Machine-learning estimates, not calculations

cubic PdGa(100) on trigonal PtTe<sub>2</sub>(0001) by ML-predicted r2SCAN+rVV10 => ideal work of separation 1 J/m^2
orthorhombic BaPd(010) on cubic Pd<sub>3</sub>Sn(100) by ML-predicted r2SCAN+rVV10 => ideal work of separation 2 J/m^2
hexagonal KSnAs(10-10) on tetragonal PrOBr(001) by ML-predicted r2SCAN+rVV10 => ideal work of separation 0.3 J/m^2
tetragonal V<sub>3</sub>B<sub>2</sub>(110) on cubic BaSnO<sub>3</sub>(110) by ML-predicted r2SCAN+rVV10 (remark: this method failed a lab check: work of separation) => ideal work of separation 4 J/m^2
orthorhombic IrGe(001) on tetragonal Cu<sub>2</sub>HgSiTe<sub>4</sub>(110) by ML-predicted r2SCAN+rVV10 (remark: this method failed a lab check: work of separation) => ideal work of separation 1.3 J/m^2
tetragonal TiGa<sub>3</sub>(112) on orthorhombic GdScO<sub>3</sub>(100) by ML-predicted r2SCAN+rVV10 (remark: this method failed a lab check: work of separation) => ideal work of separation 1.6 J/m^2
orthorhombic ScSi(010) on monoclinic Bi<sub>2</sub>Se<sub>3</sub>O<sub>10</sub>(110) by ML-predicted r2SCAN+rVV10 (remark: this method failed a lab check: work of separation) => ideal work of separation 2.5 J/m^2
monoclinic CuAl(001) on cubic Ti<sub>3</sub>InN(110) by ML-predicted r2SCAN+rVV10 => ideal work of separation 3.8 J/m^2
rhombohedral B<sub>6</sub>P(01-12) on hexagonal LiNbO<sub>2</sub>(0001) by ML-predicted r2SCAN+rVV10 => ideal work of separation 0.9 J/m^2
hexagonal Ta<sub>2</sub>GaC(0001) on tetragonal Pt<sub>2</sub>Si(112) by ML-predicted r2SCAN+rVV10 => ideal work of separation 4.6 J/m^2
orthorhombic Pd<sub>2</sub>B(110) on orthorhombic NiSi(011) by ML-predicted r2SCAN+rVV10 => ideal work of separation 2.6 J/m^2
cubic TiN(100) on cubic MgSe<sub>2</sub>(100) by ML-predicted r2SCAN+rVV10 (remark: this method failed a lab check: work of separation) => ideal work of separation 0.8 J/m^2
film of Mg(0001) on La<sub>2</sub>SiO<sub>5</sub>(−101) by ML-predicted r2SCAN+rVV10 (remark: this method failed a lab check: a work of adhesion's change between two substrates) => ideal work of separation 0.8 J/m^2
trigonal ZrTe<sub>2</sub>(0001) on cubic GaAs(100) by ML-predicted r2SCAN+rVV10 (remark: this method failed a lab check: work of separation) => ideal work of separation 0.3 J/m^2
cubic TaN(100) on cubic Rh<sub>2</sub>P(100) by ML-predicted r2SCAN+rVV10 => ideal work of separation 4 J/m^2
hexagonal ThIr<sub>5</sub>(10-10) on hexagonal Ti<sub>2</sub>AlC(0001) by ML-predicted r2SCAN+rVV10 => ideal work of separation 5.7 J/m^2
Cmcm Hf3AlN(010) on Fm-3m NaI(100) by ML-predicted r2SCAN+rVV10 (remark: this method failed a lab check: work of separation) => ideal work of separation 0.9 J/m^2
cubic RuAl(110) on orthorhombic Cu<sub>2</sub>CdSiSe<sub>4</sub>(010) by ML-predicted r2SCAN+rVV10 (remark: this method failed a lab check: work of separation) => ideal work of separation 1.5 J/m^2
cubic LuPd(110) on orthorhombic Sc<sub>2</sub>Se<sub>3</sub>(001) by ML-predicted r2SCAN+rVV10 (remark: this method failed a lab check: work of separation) => ideal work of separation 1.3 J/m^2
tetragonal Ba<sub>3</sub>In<sub>2</sub>O<sub>6</sub>(001) on rhombohedral SrNiF<sub>6</sub>(11-20) by ML-predicted r2SCAN+rVV10 => ideal work of separation 0.9 J/m^2
tetragonal MgGeP<sub>2</sub>(001) on tetragonal PbTiO<sub>3</sub>(100) by ML-predicted r2SCAN+rVV10 => ideal work of separation 1.2 J/m^2
P42/mnm MoO2(101) on Pm-3m NbRh3(111) by ML-predicted r2SCAN+rVV10 => ideal work of separation 3.3 J/m^2
Cmc21 MoP2(010) on R-3m NaLuS2(0001) by ML-predicted r2SCAN+rVV10 (remark: this method failed a lab check: work of separation) => ideal work of separation 0.4 J/m^2
cubic YAg(110) on cubic Cu<sub>3</sub>Au(111) by ML-predicted r2SCAN+rVV10 => ideal work of separation 2.7 J/m^2
orthorhombic W<sub>2</sub>C(010) on tetragonal WB(001) by ML-predicted r2SCAN+rVV10 => ideal work of separation 5.1 J/m^2
Cmcm NiB(111) on Fm-3m Al(100) by ML-predicted r2SCAN+rVV10 => ideal work of separation 2.7 J/m^2
cubic LaRu<sub>2</sub>(110) on orthorhombic ZrPtGe(100) by ML-predicted r2SCAN+rVV10 => ideal work of separation 4 J/m^2
monoclinic Ni<sub>3</sub>Sn<sub>4</sub>(001) on hexagonal Hf(10-11) by ML-predicted r2SCAN+rVV10 => ideal work of separation 3.4 J/m^2
TiSi<sub>2</sub>(010) [Fddd] on tetragonal TaRu(111) by ML-predicted r2SCAN+rVV10 => ideal work of separation 4.3 J/m^2
tetragonal Mo<sub>2</sub>N(100) on tetragonal MgGeP<sub>2</sub>(001) by ML-predicted r2SCAN+rVV10 (remark: this method failed a lab check: work of separation) => ideal work of separation 2.5 J/m^2
P21/c Pd7Se2(10-1) on Cmcm TiSi2(010) by ML-predicted r2SCAN+rVV10 => ideal work of separation 3.5 J/m^2
cubic KH(110) on cubic GaP(100) by ML-predicted r2SCAN+rVV10 => ideal work of separation 1.3 J/m^2